A fitted model's guesses (not simulated directly):

ML-r2SCAN meta-GGA gives HfAl3 on GaN(10-10) an interface energy of 0.6 J/m².

ML-DFT (PBEsol) predicts that SnCo2Zn7Sc6 (Pc) has a phonon-limited resistivity at 300 K of 95 μΩ cm.

ML-r2SCAN with HSE06 band edges predicts that interstitial O in LiN3O4·2H2O (C2/c) (remark: further charges may be stable) has a transition level above valence band (+1/0) of 1.2 eV.

ML-r2SCAN meta-GGA predicts that Hf16Fe3CuSn4 (I-4) has a phonon-limited resistivity at 300 K of 174 μΩ cm.

ML-r2SCAN meta-GGA gives Ag2GeSbPt2Se7 (Cc) a bulk modulus of 59 GPa.

ML-r2SCAN+rVV10 predicts that amorphous Sb19As14Se67 (remark: a learned potential made the glass) has a formation energy of -0.1 eV/atom.

ML-r2SCAN meta-GGA gives amorphous silicon calcium oxynitride (Si0.89Ca0.11O0.467N0.949) (remark: a learned potential made the glass) a static dielectric constant of 8.

ML-r2SCAN meta-GGA predicts that VB2 on top of InAlP2 (110) has an interface energy of 1.6 J/m².

ML-r2SCAN+rVV10 gives the (213) CoLa2N2 surface (I4/mmm) a work function of 2.3 eV.

ML-r2SCAN meta-GGA predicts that MnZn2Au (R-3c) has a shear modulus of 36 GPa.

ML-r2SCAN meta-GGA gives TbCo8Ni2B4 (P42nm) a shear modulus of 105 GPa.

ML-r2SCAN+rVV10 with HSE06 band edges gives P-43m Cu3TaS4(110) on P21/c Pb2O3(100) a valence offset (film less substrate) of 0.9 eV.